Machine-learning estimates for known or invented materials.

With ML-HSEsol, we obtain for LiYS2 (Fd-3m) (remark: without LO-TO splitting) a highest phonon wavenumber at q = 0 (without LO–TO splitting) of 330 1/cm.
Calculations on the (170) facet of Eu2NiN (Cmcm) with ML-r²SCAN yield an E_surf of 0.78 J/m2.
With ML-r²SCAN, we obtain for HoVO4 (C2/c) (temperature: 300 K) an isotope-pure lattice thermal conductivity (LTC) of 5.6 W/(m K).
Calculations on LaErIn2GeS4 (I-42d) with ML-r²SCAN yield a r2SCAN-BTE orientationally averaged lattice thermal conductivity at 300 K in the isotopically pure limit of 1.00 W/(m K).
Calculations on a-ZrO2 covered by crystalline AlTc, with 7 interfacial O atoms per nm² with ML-r²SCAN (remark: a learned potential made the glass; this method failed a lab check) yield an effective work function of 4.18 eV.
With ML-r²SCAN+rVV10, we obtain for Y6C2O (C2/m) a formation energy of -1.01 eV per atom.
With ML-r²SCAN with HSE06 band edges, we obtain for the V_Cu defect in BaCuO2Br (Cmcm) (in the growth limit that most favours this defect) (remark: further charges may be stable) a formation energy with the Fermi level at midgap of 3.16 eV.
With ML-r²SCAN+rVV10, we obtain for Ce2PaS6 (Immm) a bulk modulus B0 of 87 GPa.
With ML-r²SCAN, we obtain for Ca3Rh2(SeO3)6 (R-3c) an estimated bandgap energy of 2.20 eV.
With an ML model of the study of adsorption in HSE06+D4 (starting from r²SCAN's structures), we obtain for the (001) surface of AcHfCo2Si (I4/mmm) an OH adsorption energy (HSE06+D4) of -1.82 eV.
Calculations on Rb4U3CdRhCl24 (P2_1/m) with ML-r²SCAN+rVV10 yield a me* of 21.7 m0.
Calculations on the (001) surface of CaPdO3 (Pnma) (from the bulk band edges) with ML-HSE yield a valence band maximum below the vacuum level of 6.81 eV.